Crystal, Space group, System, Method, Remark, Transition level above valence band (+1/0) [eV]
MoFe2P12, Pbcn, O on P's site, ML-HSE, further charges may be stable, 0.48
SrTi2O5, "Pbam, #55", point defect La_{Sr}, ML-HSE, further charges may be stable, 3.77